Neural-network predictions.

Compound  Functional  Remark  Result
Ta(110) deposited on ruthenium diboride-type OsB$_2$(110)  ML-r2SCAN+rVV10  this method failed a lab check  interfacial work of separation 5.23 J m⁻²
crystalline Hf3YN4 on amorphous SiO2  ML-r2SCAN  a learned potential made the glass  unrelaxed interfacial separation energy per unit area 1.13 J m⁻²